{"formula": "ReP2(20-1)", "sg": "C2/m, monoclinic", "xc": "ML-RPBE", "COOH adsorption energy (RPBE) [eV]": -0.46}
{"formula": "HfCo4Al3(102)", "sg": "P4/mmm, tetragonal", "xc": "an ML model of the study of adsorption in HSE06+D4 (starting from r2SCAN's structures)", "HSE06+D4 adsorption energy of hydrogen [eV]": -1.09}